Estimates for ideal, clean interfaces

With ML-predicted r²SCAN+rVV10, we obtain for Au(111) on N-ended Ti3AlN(001) (antiperovskite structure) (remark: this method has passed no lab check, and failed one on pairs that react) an interface separation energy of 2.57 J m⁻².